Approximate values: calculated results with some random noise added.

Based on approximate HSE06+SOC, the segregation energy relative to the bulk for the antimony atom replacing germanium at site 4 (atomic plane 3, 4 Si in the first coordination shell) in sample 2 of the junction between Si0.5Ge0.5 and amorphous Ni0.50(Si,Ge)0.50 is estimated at about -0.86 eV.
Here the segregation energy relative to the bulk for C for Si in the film (site 5, with 6 Ti and 2 Si as neighbours) at a contact of amorphous Ti0.50Si0.50 on Si, sample 7 is given by approximate r2SCAN (VASP, relaxed) as about -0.22 eV.
Approximate HSE06+SOC segregation energy relative to the bulk for B substituting for Si in atomic layer 1 of the interface between amorphous Ti0.50Si0.50 and Si (site 1, coordinated by 2 Ti and 4 Si, sample 16): -0.7 eV.
The approximate r2SCAN (VASP, unrelaxed, k points: 2) value of the segregation energy relative to the bulk for the Si0.5Ge0.5/amorphous Ti0.62(Si,Ge)0.38 interface (sample 1) with B in place of Si at site 2 of layer 3 (neighboring atoms: 2 Ge and 2 Si) is about -0.19 eV.
The predicted segregation energy relative to the bulk for sample 1 of the contact of amorphous Ti0.50(Si,Ge)0.50 on Si0.5Ge0.5 with Ge replaced by In at plane 2, site 3 (2 Ge and 2 Si neighbours), using approximate r2SCAN (VASP, relaxed, spin orbit: False), is -0.8 eV.
The approximate HSE06 (Ansatz, unrelaxed) data give the segregation energy relative to the bulk for Sb for Ge in plane 4 (site 3, with 1 Ge and 3 Si as neighbours) at a contact of amorphous Ti0.50(Si,Ge)0.50 on Si0.5Ge0.5, sample 4 as about -0.3 eV.
The table lists the approximate HSE06+SOC segregation energy relative to the bulk for Si0.5Ge0.5 contacted by amorphous Ti0.50(Si,Ge)0.50 (wide sample 7) with the Si atom at site 1 of plane 4 (first neighbours: 2 Ge, 2 Si) replaced by In as -0.31 eV.
The approximate HSE06+SOC value of the segregation energy relative to the bulk for Sb for Ge in plane 5 (site 1, with 4 Ge as neighbours) at a contact of amorphous Ti0.50Ge0.50 on Ge, sample 1 is about -0.2 eV.
This section concerns Ga_Si at the a-Ti0.50Si0.50/Si contact (plane 3, site 4, 4 Si neighbours, sample 14), whose segregation energy relative to the bulk in approximate r2SCAN (VASP, relaxed) is about -0.7 eV.
For the segregation energy relative to the bulk of P_Si at the a-Ti0.50Si0.50/Si contact (plane 5, site 1, 4 Si neighbours, sample 14), approximate r2SCAN (VASP, relaxed, k points: 6) yields about -0.40 eV.
System: an amorphous Ti0.62(Si,Ge)0.38 contact on Si0.5Ge0.5 (sample 3) with P in place of the plane-1 Si atom at site 1 (adjacent to 3 Ti, 2 Ge and 1 Si); functional: approximate r2SCAN (VASP, unrelaxed); segregation energy relative to the bulk: -1.32 eV.
Evaluating the segregation energy relative to the bulk for Al for Ge in plane 4 (site 3, with 2 Ge and 2 Si as neighbours) at a contact of amorphous Ti0.50(Si,Ge)0.50 on Si0.5Ge0.5, sample 1 with approximate HSE06+SOC gives about -0.7 eV.
For the Ge-site P impurity in the amorphous overlayer of the Ti0.50(Si,Ge)0.50/Si0.5Ge0.5 contact (wide sample #4, site #6, neighbors Ti ×5, Ge ×1, Si ×1), the segregation energy relative to the bulk expected from approximate r2SCAN (VASP, relaxed) is about -1.15 eV.
Approximate HSE06 (Ansatz, unrelaxed, k points: 2, spin orbit: False) puts the segregation energy relative to the bulk for Sn for Si in plane 4 (site 1, with 4 Si as neighbours) at a contact of amorphous Ti0.50Si0.50 on Si, sample 14 at about 0.1 eV.
We report the approximate r2SCAN (VASP, relaxed, cutoff ev: 400) segregation energy relative to the bulk for the C_Si point defect with 4 Ti, 1 Ge and 1 Si neighbours in amorphous Ti0.50(Si,Ge)0.50 at its contact with the Si0.5Ge0.5 substrate (site 6 of sample 12) as about -0.7 eV.
Approximate r2SCAN (Ansatz, unrelaxed, k points: 4, spin orbit: False) puts the segregation energy relative to the bulk for Sb_Si at the a-Zr0.50Si0.50/Si contact (plane 5, site 1, 4 Si neighbours, sample 2) at -0.2 eV.
For the segregation energy relative to the bulk for the Si0.5Ge0.5/amorphous Ni0.50(Si,Ge)0.50 interface (sample 1) with Ga in place of Si at site 1 of layer 3 (neighboring atoms: 2 Ge and 2 Si), the approximate r2SCAN (VASP, relaxed) value is -0.20 eV.
